Compound; Space group; Case; Method; Specific surface energy [J/m²]
MnCoSb(100) surface; F-43m, #216; -; ML-r²SCAN+rVV10; 1.70
ZrAg(001) surface; P4/nmm, #129; -; ML-r²SCAN; 1.27
K3LuTi3Cl18; R3; (10-14) surface; ML-r²SCAN+rVV10; 0.20
CsSi2Te3(11-20) surface; P-31m, #162; -; ML-r²SCAN+rVV10; 0.30
GeSiH3(20-1) surface; C2/m, #12; -; ML-r²SCAN+rVV10; 0.11
NaBaAg2Te4(100) surface; I4mm, #107; -; ML-r²SCAN+rVV10; 0.49
LaV42Si8C27(31-1) surface; C2, #5; -; ML-r²SCAN; 2.28
TaOsC(11-20) surface; P3m1, #156; -; ML-r²SCAN; 2.58
Zr18Rh5N10(112) surface; Cmmm, #65; -; ML-r²SCAN; 2.09
ordered OsGe0.25Si0.75(10-1) surface; P21, #4; -; ML-r²SCAN; 2.14
Zr3Sc42Ti6Al4Zn(011) surface; I212121, #24; -; ML-r²SCAN; 1.40
Sr2GaSbTe5(110) surface; Cmc21, #36; -; ML-r²SCAN+rVV10; 0.44
YTi12MnAlSn10(103) surface; Imma, #74; -; ML-r²SCAN; 1.41
Mn6CH5(2-1-12) surface; P-31m, #162; -; ML-r²SCAN; 1.22
Zn9InGe4Pt4Rh9; I222; (111) surface; ML-r²SCAN; 1.50
Ga2HfI6; R-3; (0001) surface; ML-r²SCAN+D4; 0.09